Surrogate-model predictions

α-quartz SiO2 (space group P3_221), iron at an interstitial site paired with a substitutional gallium impurity at the silicon site
functional: ML-predicted HSE06
remark: shallow levels aren't counted
charge-state transition level (0/-1) referenced to the VBM: 5.57 eV

monoclinic HfO2, chromium at an interstitial site paired with a substitutional aluminum impurity at the hafnium site
functional: estimated HSE06
remark: shallow levels aren't counted
charge-state transition level (+3/+2) referenced to the VBM: 1.53 eV

theta-Al2O3 (space group C2/m), substitutional selenium impurity at the oxygen site paired with a substitutional nitrogen impurity at the oxygen site
functional: surrogate HSE06
remark: shallow levels aren't counted
charge-state transition level (0/-1) referenced to the VBM: 2.92 eV

GaN, substitutional tin impurity at the gallium site paired with a substitutional fluorine impurity at the nitrogen site
functional: ML-estimated HSE06
remark: shallow levels aren't counted
charge-state transition level (+3/+1) referenced to the VBM: 1.44 eV

monoclinic ZrO2, substitutional tungsten impurity at the zirconium site paired with a substitutional gallium impurity at the zirconium site
functional: ML-HSE06
remark: shallow levels aren't counted
charge-state transition level (+3/+2) referenced to the VBM: 0.17 eV

α-quartz GeO2 (space group P3_121), substitutional zirconium impurity at the germanium site paired with a substitutional sulfur impurity at the oxygen site
functional: estimated HSE06
remark: shallow levels aren't counted
charge-state transition level (+4/+3) referenced to the VBM: 0.43 eV

anatase TiO2, substitutional indium impurity at the titanium site paired with a substitutional chlorine impurity at the oxygen site
functional: surrogate HSE06
remark: shallow levels aren't counted
charge-state transition level (+6/+2) referenced to the VBM: 0.85 eV

zircon-type HfSiO4, substitutional yttrium impurity at the hafnium site paired with a substitutional tellurium impurity at the oxygen site
functional: ML-estimated HSE06
remark: shallow levels aren't counted
charge-state transition level (+1/0) referenced to the VBM: 2.18 eV

beta-Si3N4 (space group P63/m), Se on N's site next to interstitial C
functional: ML-predicted HSE06
remark: shallow levels aren't counted
charge-state transition level (+1/0) referenced to the VBM: 2.6 eV

AlN, substitutional lanthanum impurity at the aluminum site paired with a substitutional boron impurity at the aluminum site
functional: surrogate HSE06
remark: shallow levels aren't counted
charge-state transition level (+1/0) referenced to the VBM: 0.93 eV

C (space group Fd-3m), iron at an interstitial site paired with chlorine at an interstitial site
functional: ML-predicted HSE06
remark: shallow levels aren't counted
charge-state transition level (+1/0) referenced to the VBM: 3.43 eV

GaSb, substitutional tungsten impurity at the gallium site paired with a gallium-on-antimony antisite defect
functional: surrogate HSE06
remark: shallow levels aren't counted
charge-state transition level (0/-1) referenced to the VBM: 0.12 eV

beta-Ga2O3, substitutional lithium impurity at the gallium site paired with a substitutional chlorine impurity at the oxygen site
functional: surrogate HSE06
remark: shallow levels aren't counted
charge-state transition level (0/-1) referenced to the VBM: 1.33 eV

Si, vanadium on a lattice site paired with antimony on a lattice site
functional: estimated HSE06
remark: shallow levels aren't counted
charge-state transition level (+2/+1) referenced to the VBM: 0.12 eV

ZnTe, manganese at an interstitial site paired with a substitutional titanium impurity at the zinc site
functional: surrogate HSE06
remark: shallow levels aren't counted
charge-state transition level (0/-1) referenced to the VBM: 2.15 eV

InGaZnO4 (space group P2/m), Al on Ga's site next to P on O's site, an ordered alloy
functional: ML-predicted HSE06
remark: shallow levels aren't counted
charge-state transition level (0/-1) referenced to the VBM: 2.13 eV

wurtzite ZnO (space group P63mc), Li on Zn's site next to Mo on Zn's site
functional: estimated HSE06
remark: shallow levels aren't counted
charge-state transition level (+1/0) referenced to the VBM: 2.34 eV

2H-MoS2 (space group P63/mmc), Mg on Mo's site next to interstitial F
functional: ML-estimated HSE06
remark: shallow levels aren't counted
charge-state transition level (-2/-3) referenced to the VBM: 1.19 eV

rutile SnO2 (space group P4_2/mnm), substitutional iron impurity at the tin site paired with a substitutional chlorine impurity at the oxygen site
functional: estimated HSE06
remark: shallow levels aren't counted
charge-state transition level (+2/+1) referenced to the VBM: 0.45 eV

bixbyite In2O3 (space group Ia-3), nickel at an interstitial site paired with a substitutional tellurium impurity at the oxygen site
functional: ML-predicted HSE06
remark: shallow levels aren't counted
charge-state transition level (+8/+6) referenced to the VBM: 0.22 eV

CuAu-I ordered InGaAs2 (space group P-4m2), K on In's site next to interstitial As, an ordered alloy
functional: estimated HSE06
remark: shallow levels aren't counted
charge-state transition level (+1/0) referenced to the VBM: 0.2 eV

cubic Y2O3, substitutional magnesium impurity at the yttrium site paired with a substitutional indium impurity at the yttrium site
functional: ML-HSE06
remark: shallow levels aren't counted
charge-state transition level (-1/-3) referenced to the VBM: 5.46 eV

Ge, tellurium on a lattice site paired with bismuth on a lattice site
functional: ML-HSE06
remark: shallow levels aren't counted
charge-state transition level (+3/+1) referenced to the VBM: 0.24 eV

cubic Sc2O3 (space group Ia-3), carbon at an interstitial site paired with a substitutional zirconium impurity at the scandium site
functional: ML-estimated HSE06
remark: shallow levels aren't counted
charge-state transition level (+2/+1) referenced to the VBM: 2.75 eV

sinoite (Si2N2O), substitutional iron impurity at the silicon site paired with a substitutional barium impurity at the silicon site
functional: ML-estimated HSE06
remark: shallow levels aren't counted
charge-state transition level (-2/-3) referenced to the VBM: 3.65 eV